ML estimates for real and hypothetical materials (not first-principles results):

We ran ML-G0W0 with spin-orbit coupling on MgB2O(OH)6 (space group P42/n) and found that its predicted E_gap is 9.38 eV. When RbNiNpS3 (space group Cmcm) is calculated with ML-DFT-HSE06, the predicted E_gap is 0.83 eV. When strontium dialuminate (SrAl4O7) (space group Amm2) is calculated with ML-DFT-HSE06, the predicted E_gap is 5.73 eV. We ran ML-DFT-HSE06 on C7H16F3KO3Se (space group P-1) and found that its predicted E_gap is 5.62 eV. We ran ML-DFT-HSE06 on Rb6Sr2Ge4Se4O23 (space group R-3m) and found that its predicted E_gap is 3.83 eV. When Li2MgPd2Se6 (space group C2/m) is calculated with ML-DFT-HSE06, the predicted E_gap is 0.88 eV. When In5GaCl8 (space group F-43m) is calculated with ML-DFT-HSE06, the predicted E_gap is 3.44 eV. We ran ML-DFT-HSE06 on CaY2O4 (space group Pmmn) and found that its predicted E_gap is 5.08 eV. We ran ML-DFT-HSE06 on KU(AlO3)2 (space group R-3) and found that its predicted E_gap is 4.16 eV. We ran ML-evGW0 on GaAlAsP (space group R3m) and found that its predicted E_gap is 2.34 eV. When K2SnS6O21 (space group P-3) is calculated with ML-DFT-HSE06, the predicted E_gap is 5.72 eV. We ran ML-DFT-HSE06 on SrBaV2O7 (space group P21/c) and found that its predicted E_gap is 5.09 eV. We ran ML-DFT-HSE06 on Ba6CaMg2Te3S6 (space group P4mm) and found that its predicted E_gap is 2.19 eV. When RbLiYMo2O11 (space group C2/c) is calculated with ML-GW (G₀W₀@HSE06), the predicted E_gap is 4.55 eV. We ran ML-DFT-HSE06 on SrPb3YSnTe6 (space group P3m1) and found that its predicted E_gap is 0.00 eV. We ran ML-DFT-HSE06 on cupric molybdate (CuMoO4) (space group Ibca) and found that its predicted E_gap is 3.69 eV. When Sr3GaSbO7 (space group I4mm) is calculated with ML-DFT-HSE06, the predicted E_gap is 2.72 eV. We ran ML-DFT-HSE06 on C8H16F4O2Te (space group P-1) and found that its predicted E_gap is 5.86 eV. When Rb2BaFeCrO8 (space group R3m) is calculated with ML-DFT-HSE06, the predicted E_gap is 3.35 eV. When SrScBO4 (space group P21/m) is calculated with ML-DFT-HSE06, the predicted E_gap is 5.72 eV. We ran ML-DFT-HSE06 on Cd12Sn7Pb14Se32S (space group R3m) and found that its predicted E_gap is 0.99 eV. We ran ML-DFT-HSE06 on C4H3N2O3PZn (space group P21/c) and found that its predicted E_gap is 4.65 eV. When ErAgP2Se6 (space group P-31c) is calculated with ML-DFT-HSE06 (remark: 4f levels left out), the predicted E_gap is 2.57 eV. When CaHg4F12 (space group I4/mmm) is calculated with ML-DFT-HSE06, the predicted E_gap is 0.00 eV.